Surrogate-model predictions for real and hypothetical materials

CrAlGd3S7 (130) (space group P1, triclinic) / ML-r2SCAN+rVV10 / surface energy per unit area 0.85 J/m2